Output of a DFT surrogate for real and hypothetical materials.

Compound, Symmetry, System, Method, Remark, Result
"GaAs1−xPx (x = 0.75)/AlxGa1−xAs (x = 0.3125) heterojunction, (001) orientation, at the in-plane lattice constant of GaAs", -, -, ML-HSE06 with spin–orbit coupling, this method failed a lab check, VBO (GaAs0.25P0.75 − Al0.3125Ga0.6875As) 0.0 eV
"potassium niobate/LaxY1−xScO3 (x = 0.5) heterojunction, (001) orientation, at the in-plane lattice constant of SrHf0.25Ti0.75O3", -, -, an ML model of a dielectric-dependent hybrid with spin–orbit coupling, this method failed a lab check, VBO (KNbO3 − La0.5Y0.5ScO3) 0.0 eV
Bi24Nb2O41, P42/nmc, -, ML-DFT (r2SCAN), -, ion-clamped dielectric constant 5.9
Ba7Bi4O, C2/m, H at an interstitial site, "an ML model of the study of a defect (r2SCAN+rVV10, against HSE06's band edges)", further charges may be stable, "energy of formation of the defect with the Fermi energy at the gap centre, in the growth limit that favours it 0.4 eV"
cubic cobalt monosilicide (100) on a rhombohedral bismuth telluride (0001) substrate, -, -, ML-r2SCAN+rVV10 with HSE06 band edges, this method failed a lab check, Schottky barrier height for electrons -0.7 eV
SrBiO2I, Cmcm, -, ML-hybrid DFT (HSE06), -, estimated band gap 4.0 eV
Rb3Li2ThVO7, Pc, -, ML-DFT (r2SCAN), -, ΔHf -2.6 eV atom⁻¹
amorphous Al62Ti28Hf10 oxide, -, -, ML-DFT (r2SCAN), a learned potential made the glass, static dielectric constant 14